Calculated results with some random noise added

| Crystal | Space group | Case | Theory | Remark | Result |
|---|---|---|---|---|---|
| Hf0.5Zr0.5O2 in hafnia's polar orthorhombic form, with Hf and Zr in alternate (001) planes | - | C_O substitutional defect paired with C at a site normally held by O at nearest-neighbour distance | approximate HSE06 | a level of C_O–C_O may be missing | thermodynamic charge transition level (0/-2) from the valence band 3.54 eV |
| baddeleyite (ZrO2) | - | Si on Zr's site next to Ta on Zr's site | approximate HSE06 | some electrons of Si_Zr–Ta_Zr(-2) may be the host's own | ε(-1/-2) above the valence band maximum 4.66 eV |
| zircon-type HfSiO4 | - | F_O-P_Si pair | approximate HSE06 | - | ε(+2/0) above the valence band maximum 3.93 eV |
| beta-Ga2O3 | C2/m | empty Ga lattice site next to the V_O defect | approximate HSE06 | a lower state of v_Ga–v_O(+2) may be missing; v_Ga–v_O can rearrange into a lower defect | transition level above valence band (+2/0) 0.83 eV |
| zircon, ZrSiO4 | - | nearest-neighbour pair of substitutional F on the O site and F on the O sublattice | approximate HSE06 | F_O–F_O(0) has rearranged away from the named sites; the host may rearrange around F_O–F_O(0); the host may rearrange around F_O–F_O(-1) | E(0/-1) − E_VBM 5.97 eV |
| rhombohedral perovskite LaAlO3 | - | Si_Al substitutional defect next to Sr substituting for La | approximate HSE06 | - | transition level for +1/0 relative to the VBM 0.17 eV |
| Si-I | - | first-neighbour pair formed by interstitial Si and substitutional In on the Si site | approximate HSE06 | - | energy of the +1/0 transition above the valence band top 1.19 eV |
| 2H-WS2 | P63/mmc | N in place of one S atom | approximate HSE06 | - | transition level above valence band (0/-1) 0.11 eV |
| 3C-SiC | F-43m | single C atom replacing Si immediately neighbouring substitutional B on the Si site | approximate HSE06 | - | transition level above valence band (0/-1) 1.09 eV |
| fluorite CaF2 | - | substitutional Y on the Ca site next to the H interstitial | approximate HSE06 | the host may rearrange around Y_Ca–H_i(-1) | 0/-1 level relative to the VBM 8.74 eV |
| c-In2O3 | - | substitutional Ge on the In sublattice next to a W atom occupying an In site | approximate HSE06 | - | position of the +4/+2 level above the VBM 2.46 eV |
| diamond-cubic Ge | Fd-3m | substitutional Bi on the Ge site adjacent to substitutional Bi on the Ge site | approximate HSE06 | - | position of the +2/0 level above the VBM 1 eV |
| wurtzite GaN | - | As occupying one N site as a nearest neighbour of a vacancy left by a missing Ga atom | approximate HSE06 | As_N–v_Ga(0) can rearrange into a lower defect; As_N–v_Ga can rearrange into a lower defect | thermodynamic 0/-1 level above the valence band 2.49 eV |
| sinoite (Si2N2O) | - | N substituting for O beside B replacing a Si atom | approximate HSE06 | - | (+1/0) level measured from the valence band maximum 0.9 eV |
| zinc-blende GaAs | - | first-neighbour pair formed by one Si atom in place of a host Ga atom and the Ga vacancy | approximate HSE06 | - | ε(0/-1) referenced to the valence band edge 0.44 eV |
| HfO2 | Pca21 | Al on Hf's site next to La on Hf's site | approximate HSE06 | the host may rearrange around Al_Hf–La_Hf(0) | transition level for 0/-2 relative to the VBM 1.85 eV |
| zinc-blende GaP | - | complex of Te on the P site and a H interstitial | approximate HSE06 | Te_P–H_i(+2) is lower with its parts further apart | ε(+2/0) − E_V 0.64 eV |
| rutile TiO2 | P42/mnm | nearest-neighbor pair of a missing Ti atom and the O vacancy | approximate HSE06 | sensitive to the host's soft mode; the host may rearrange around v_O–v_Ti(+2); a lower state of v_O–v_Ti(+2) may be missing; the host may rearrange around v_O–v_Ti(+1) | E(+2/+1) − E_VBM -0.27 eV |
| diamond | - | complex of substitutional Al on the C sublattice and a C atom at an interstitial site | approximate HSE06 | the host may rearrange around Al_C–C_i(-3) | E(-2/-3) − E_VBM 4.82 eV |
| α-Al2O3 | - | Cu_i defect and La substituting for Al side by side | approximate HSE06 | La_Al–Cu_i(+4) may not be converged | +4/+3 ionization level above the VBM -0.04 eV |
| wurtzite AlN | - | Y substituting for Al next to the V_N defect | approximate HSE06 | - | E(+1/0) − E_VBM 3.61 eV |
| α-quartz SiO2 | - | C_O-N_O pair | approximate HSE06 | C_O–N_O(-1) has rearranged away from the named sites; C_O–N_O(-1) may not be converged; C_O–N_O(-3) may not be converged | ε(-1/-3) − E_V 6.12 eV |